Surrogate-model predictions

formula & method & remark & work of separation [J/m²] \\
\hline
Nb$_3$B$_2$ (110)/LaCd (110) interface & ML-estimated r2SCAN+rVV10 & - & 3.01 \\
LaInO$_3$ (001)/ZnTe (110) interface & ML-estimated r2SCAN+rVV10 & - & 1.12 \\
TiH$_2$ (101)/MgPd (100) interface & ML-estimated r2SCAN+rVV10 & - & 2.41 \\
TaC (100)/LaSe (100) interface & ML-estimated r2SCAN+rVV10 & - & 1.46 \\
ZrGeO$_4$ (001)/BaS$_3$ (001) interface & ML-estimated r2SCAN+rVV10 & - & 0.52 \\
cubic Rb2PtCl6(111) with a trigonal NiTe2(0001) overlayer & ML-estimated r2SCAN+rVV10 & this method failed a lab check: work of separation & 0.31 \\
TaO$_2$ (100)/KAlF$_4$ (102) interface & ML-estimated r2SCAN+rVV10 & this method failed a lab check: work of separation & 0.66 \\
CaAg (111)/TaO$_2$ (100) interface & ML-estimated r2SCAN+rVV10 & - & 1.29 \\